Surrogate-model predictions

| crystal | functional | remark | work of separation [J m⁻²] |
|---|---|---|---|
| BaTi2O5(001)/MnO2(110) | ML-predicted r2SCAN+rVV10 | - | 0.75 |
| Ir4Si5(001)/FeP2(101) | ML-predicted r2SCAN+rVV10 | this method failed a lab check: work of separation | 2.93 |